Rough figures, taken from calculations and perturbed at random

HfZrO4 (Pc), W on Hf's site next to interstitial O, an ordered alloy | approximate hybrid DFT (HSE06) | transition level above valence band (+2/0) 1.8 eV
HfO2 (Pca21), La on Hf's site next to Si on Hf's site | approximate hybrid DFT (HSE06) | binding energy (positive if they attract) (Fermi level at mid-gap) 0.42 eV
silicon (Si), defect pair of substitutional Bi and substitutional Se | approximate hybrid DFT (HSE06) | transition level above valence band (+1/0) 1.12 eV
beta-gallia (C2/m, no. 12), defect pair of a Ge atom occupying a Ga lattice site and a N atom occupying an O lattice site | approximate hybrid DFT (HSE06) (remark: Ge_Ga–N_O(+5) is lower with its parts further apart; Ge_Ga–N_O(+5) may not be converged) | binding energy (positive if they attract) (Ge_Ga(+1) + N_O(+4) → Ge_Ga–N_O(+5)) -2.15 eV
monoclinic IGZO (InGaZnO4) (P2/m, no. 10), defect pair of a W atom occupying an In lattice site and antisite Zn on the Ga sublattice, an ordered alloy | approximate hybrid DFT (HSE06) | binding energy (positive if they attract) (W_In(+2) + Zn_Ga(-1) → W_In–Zn_Ga(+1)) 0.29 eV
monoclinic ZrO2 (P21/c), interstitial F next to interstitial H | approximate hybrid DFT (HSE06) (remark: F_i–H_i can rearrange into a lower defect; F_i can rearrange into a lower defect) | binding energy (positive if they attract) (F_i(-1) + H_i(+1) → F_i–H_i(0)) 0.35 eV
3C-silicon carbide, P–vacancy pair moving on the Si sublattice, net charge 0, unpaired electrons: 1 | approximate DFT (r2SCAN) | migration barrier (in all three dimensions) 4.83 eV
tetragonal stannous oxide, defect pair of an Y atom occupying a Sn lattice site and H at an interstitial site | approximate hybrid DFT (HSE06) (remark: at or just beyond a band edge in HSE06) | transition level below conduction band (+2/0) 0.01 eV
gallium antimonide (GaSb), defect pair of a Zn atom occupying a Ga lattice site and H at an interstitial site | approximate hybrid DFT (HSE06) | binding energy (positive if they attract) (between neutral defects) 1.51 eV
α-quartz germanium oxide, defect pair of H at an interstitial site and H at an interstitial site | approximate hybrid DFT (HSE06) (remark: the host may rearrange around H_i(-1)) | binding energy (positive if they attract) (Fermi level at the conduction band's bottom) 0.76 eV
AlN (P63mc), Ca migration by the vacancy mechanism, wurtzite, on Al's site, paired with a vacancy of Al, charge -4 | approximate DFT (r2SCAN) (remark: The guest and the vacancy have formal charges of one sign, so they may repel, and be kept together only by the definition) | migration barrier (within the (0 0 1) plane) 2.79 eV
α-quartz silicon dioxide (P3221, no. 154), defect pair of a Ga atom occupying a Si lattice site and a S atom occupying an O lattice site | approximate hybrid DFT (HSE06) (remark: Ga_Si–S_O(+3) has rearranged away from the named sites; Ga_Si–S_O(+3) may not be converged) | transition level above valence band (+3/+2) 0.63 eV
zinc-blende ZnS, Na–vacancy pair moving on the Zn sublattice, triply negative | approximate DFT (r2SCAN) (remark: The guest and the vacancy have formal charges of one sign, so they may repel, and be kept together only by the definition; In r2SCAN a form with the empty site further from the guest, or the host further rearranged, lies up to 0.3 eV below the lowest compact form; The r2SCAN search in 216 sites also met a path whose top is at only about 0.9 eV) | migration barrier (in all three dimensions) 1.65 eV
gallium(III) arsenide (GaAs), defect pair of a Te atom occupying an As lattice site and a Ga monovacancy | approximate hybrid DFT (HSE06) (remark: v_Ga can rearrange into a lower defect) | binding energy (positive if they attract) (Te_As(+1) + v_Ga(-3) → Te_As–v_Ga(-2)) 1.19 eV
magnesia (MgO), defect pair of a F atom occupying an O lattice site and a Na atom occupying a Mg lattice site | approximate hybrid DFT (HSE06) | binding energy (positive if they attract) (F_O(+1) + Na_Mg(-1) → F_O–Na_Mg(0)) 1.15 eV
hexagonal lanthanum(III) oxide, defect pair of a Hf atom occupying a La lattice site and H at an interstitial site | approximate hybrid DFT (HSE06) (remark: a level of Hf_La–H_i(-1) may be missing; a level of Hf_La(0) may be missing) | binding energy (positive if they attract) (Hf_La(0) + H_i(-1) → Hf_La–H_i(-1)) -0.02 eV
hexagonal boron nitride, S–vacancy pair moving on the N sublattice, doubly positive | approximate hybrid DFT (HSE06) (remark: The guest and the vacancy have formal charges of one sign, so they may repel, and be kept together only by the definition; At the highest saddle the closed shell isn't the lowest electronic state) | migration barrier (in all three dimensions) 5.24 eV
alpha-aluminium oxide, defect pair of a C atom occupying an Al lattice site and an Y atom occupying an Al lattice site | approximate hybrid DFT (HSE06) (remark: C_Al–Y_Al(-3) can rearrange into a lower defect; C_Al–Y_Al(-3) is lower with its parts further apart; C_Al–Y_Al(-3) has rearranged away from the named sites) | transition level above valence band (-1/-3) 6.66 eV
TiSi2 (Fddd), Mg migration by the vacancy mechanism, C54, on Ti's site, paired with a vacancy of Ti | approximate DFT (r2SCAN) (remark: 2 of the search's elastic bands or relaxations gave no result, which could hide a lower path) | migration barrier (in all three dimensions) 4.08 eV
bixbyite indium sesquioxide (Ia-3, no. 206), Mo atom occupying an In lattice site | approximate hybrid DFT (HSE06) | transition level above valence band (+3/+2) 1.21 eV
Cu (Fm-3m), B migration by the interstitial mechanism, fcc | approximate DFT (r2SCAN) | migration barrier (in all three dimensions) 0.58 eV
zinc(II) selenide (ZnSe), defect pair of a N atom occupying a Se lattice site and a N atom occupying a Se lattice site | approximate hybrid DFT (HSE06) (remark: the host may rearrange around N_Se–N_Se(+2)) | transition level below conduction band (+3/+2) 2.01 eV
β-silicon nitride (P63/m, no. 176), defect pair of a B atom occupying a Si lattice site and a C atom occupying a Si lattice site | approximate hybrid DFT (HSE06) | transition level above valence band (-1/-2) 4.21 eV
anatase titania, Co_{i} migration, triply positive, unpaired electrons: 2 | approximate DFT (r2SCAN) | migration barrier (in all three dimensions) 0.79 eV